formula	space group	method	r2SCAN gap without the coupling [eV]
CdF₆FrPbRb	Pmmn, no. 59	ML-r2SCAN	4.19